Ta₀.₅₃Pd₀.₄₇ is described by an ML-estimated Debye temperature of 320 kelvins. Au(SiP)3 is described by an ML-estimated direct gap of 1.75 eV. In₈PSb₇ is described by an ML-estimated Debye temperature of 208 kelvins. LiPtI₅ is described by an ML-estimated linear expansion coefficient of 38.0 ppm/K. Ru0.13Ni0.87S1.95 (Pa-3) is described by an ML-estimated electron affinity of 4.5 electron-volts. Y₆Mg₃Bi₄Se₁₈ is described by an ML-estimated band gap of 0.65 eV.